Surrogate-model predictions

## R-3m PtCoO2(0001) on R-3c GaF3(10-14)
ML-predicted r2SCAN+rVV10 results
remark: this method failed a lab check: work of separation
work of separation: 2.3 J/m²

## Im-3m K(100) on R-3m BaTiF6(10-10)
ML-predicted r2SCAN+rVV10 results
remark: this method failed a lab check: work of separation
work of separation: 0.8 J/m²

## R-3m Bi(0001) on Pnma YCuS2(001)
ML-predicted r2SCAN+rVV10 results
remark: this method failed a lab check: work of separation
work of separation: 0.4 J/m²

## ThN(100) (Fm-3m) on SbI<sub>3</sub>(10-11) (R-3)
ML-predicted r2SCAN+rVV10 results
remark: this method failed a lab check: work of separation
work of separation: 1.3 J/m²

## HfB<sub>2</sub>(10-11) (P6/mmm) on LaRu<sub>2</sub>(110) (Fd-3m)
ML-predicted r2SCAN+rVV10 results
work of separation: 4.3 J/m²

## MoP(10-11) (P-6m2) on MoS<sub>2</sub>(0001) (P6<sub>3</sub>/mmc)
ML-predicted r2SCAN+rVV10 results
remark: this method failed a lab check: work of separation
work of separation: 1 J/m²

## NiB(010) (Cmcm) on AgCu<sub>2</sub>PS<sub>4</sub>(010) (Pmn2<sub>1</sub>)
ML-predicted r2SCAN+rVV10 results
remark: this method failed a lab check: work of separation
work of separation: 1.2 J/m²

## P63/mmc CuAlO2(11-20) on R-3m Sr2NI(10-14)
ML-predicted r2SCAN+rVV10 results
work of separation: 1 J/m²

## Cu(100) (Fm-3m) on PbTe(111) (Fm-3m)
ML-predicted r2SCAN+rVV10 results
remark: this method failed a lab check: work of separation
work of separation: 1.3 J/m²

## TaMoN(001) (P4/nmm) on Cu<sub>3</sub>NbS<sub>4</sub>(110) (P-43m)
ML-predicted r2SCAN+rVV10 results
remark: this method failed a lab check: work of separation
work of separation: 1 J/m²

## BaNbO<sub>3</sub>(110) (Pm-3m) on CuAu(001) (P4/mmm)
ML-predicted r2SCAN+rVV10 results
work of separation: 1.6 J/m²

## Bi<sub>4</sub>Se<sub>3</sub>(0001) (R-3m) on GeS(001) (Pnma)
ML-predicted r2SCAN+rVV10 results
remark: this method failed a lab check: work of separation
work of separation: 0.3 J/m²

## TbHg(100) (Pm-3m) on TiH<sub>2</sub>(101) (I4/mmm)
ML-predicted r2SCAN+rVV10 results
work of separation: 2.3 J/m²

## NbB<sub>2</sub>(10-11) (P6/mmm) on Cu<sub>2</sub>GeTe<sub>3</sub>(010) (Imm2)
ML-predicted r2SCAN+rVV10 results
work of separation: 1.3 J/m²

## Rh(111) on PbWO4(001) (scheelite structure)
ML-predicted r2SCAN+rVV10 results
remark: this method failed a lab check: a work of adhesion's change between two substrates
work of separation: 1 J/m²

## Ru(10-10) (P6<sub>3</sub>/mmc) on PbClF(001) (P4/nmm)
ML-predicted r2SCAN+rVV10 results
remark: this method failed a lab check: work of separation
work of separation: 0.9 J/m²

## Ir<sub>2</sub>P(100) (Fm-3m) on CaZn<sub>2</sub>P<sub>2</sub>(10-11) (P-3m1)
ML-predicted r2SCAN+rVV10 results
remark: this method failed a lab check: work of separation
work of separation: 2.6 J/m²

## LaSn<sub>3</sub>(100) (Pm-3m) on TmIn<sub>3</sub>(110) (Pm-3m)
ML-predicted r2SCAN+rVV10 results
work of separation: 1.7 J/m²

## HoRh(111) (Pm-3m) on MoTe<sub>2</sub>(0001) (P6<sub>3</sub>/mmc)
ML-predicted r2SCAN+rVV10 results
remark: this method failed a lab check: work of separation
work of separation: 1.3 J/m²

## C-terminated W<sub>2</sub>C(110) (ζ-Fe2N type) with an Au(111) overlayer
ML-predicted r2SCAN+rVV10 results
remark: this method has passed no lab check, and failed one on pairs that react
work of separation: 2.3 J/m²

## TiIr<sub>3</sub>(110) (Pm-3m) on GaSb(110) (F-43m)
ML-predicted r2SCAN+rVV10 results
remark: this method failed a lab check: work of separation
work of separation: 3 J/m²

## Na<sub>2</sub>PtO<sub>2</sub>(011) (Immm) on MgCl<sub>2</sub>(0001) (P-3m1)
ML-predicted r2SCAN+rVV10 results
work of separation: 0.3 J/m²

## Nb<sub>3</sub>Ge(111) (Pm-3n) on FeAl<sub>6</sub>(001) (Cmcm)
ML-predicted r2SCAN+rVV10 results
work of separation: 3.9 J/m²

## YSb(100) (Fm-3m) on BaO<sub>2</sub>(001) (I4/mmm)
ML-predicted r2SCAN+rVV10 results
remark: this method failed a lab check: work of separation
work of separation: 0.7 J/m²

## Be(0001) on BN(0001) (layered boron nitride structure)
ML-predicted r2SCAN+rVV10 results
remark: this method failed its lab check
work of separation: 0.3 J/m²

## VIr<sub>3</sub>(100) (Pm-3m) on Au(111) (Fm-3m)
ML-predicted r2SCAN+rVV10 results
work of separation: 4.1 J/m²

## Cmcm YSi(001) on P63/mmc SrIn2P2(0001)
ML-predicted r2SCAN+rVV10 results
remark: this method failed a lab check: work of separation
work of separation: 1.7 J/m²